Output of a DFT surrogate for real and hypothetical materials.

[ML-DFT (r2SCAN)] CaAu2GdF8 (space group Pm-3m, No. 221): vibrational free energy (200 K) = 14.5 meV/atom
[ML-DFT (r2SCAN)] Mg2MoO4 (space group P-1, No. 2): vibrational free energy (200 K) = 64.2 meV/atom
[ML-r2SCAN+rVV10] Mg9Te4Se3S2 (space group P3m1, No. 156): vibrational free energy (200 K) = 10.0 meV/atom
[ML-DFT (r2SCAN)] ZnTiO3 (space group R-3): vibrational free energy (200 K) = 58.0 meV/atom
[ML-r2SCAN+rVV10] In7H7PtF26 (space group P-1, No. 2): vibrational free energy (200 K) = 71.4 meV/atom
[ML-DFT (r2SCAN)] Hg3OBr4 (space group P213, No. 198): vibrational free energy (200 K) = -23.7 meV/atom
[ML-r2SCAN+rVV10] Te3P2S8 (space group P-3m1, No. 164): vibrational free energy (200 K) = 15.3 meV/atom
[ML-DFT (r2SCAN)] YAlTiO5 (space group C2/c, No. 15): vibrational free energy (200 K) = 66.6 meV/atom
[ML-r2SCAN+rVV10] SrGeSiSe4 (space group P21/m, No. 11): vibrational free energy (200 K) = -0.5 meV/atom
[ML-DFT (r2SCAN)] FN (space group P-6m2, No. 187): vibrational free energy (200 K) = 64.1 meV/atom
[ML-DFT (r2SCAN)] Y2SiS (space group R-3m, No. 166): vibrational free energy (200 K) = 17.2 meV/atom
[ML-r2SCAN+U] Ca2Co3O8 (space group P-1, No. 2): vibrational free energy (200 K) = 70.2 meV/atom
[ML-r2SCAN+U] Cu2CoCrO4 (space group P-3m1, No. 164): vibrational free energy (200 K) = 63.8 meV/atom
[ML-DFT (r2SCAN)] NaNd2IrO6 (space group P-6m2): vibrational free energy (200 K) = 45.6 meV/atom
[ML-DFT (r2SCAN)] U10Mo5C6N12 (space group P63mc, No. 186): vibrational free energy (200 K) = 48.7 meV/atom
[ML-DFT (r2SCAN)] CaAcAgTe3 (space group P21/m, No. 11): vibrational free energy (200 K) = -21.6 meV/atom